Properties predicted by machine learning for known or invented materials.

Calculations on a (001) slab of Cr6C5 (space group Cmmm, orthorhombic) with ML-r²SCAN yield a r2SCAN-calculated hydrogen adsorption energy ΔE_H of -0.8 eV.

With ML-r2SCAN+U, we obtain for Ba2FeAl2Si3O13 (space group P21/m) an effective mass (holes) of 9 m0.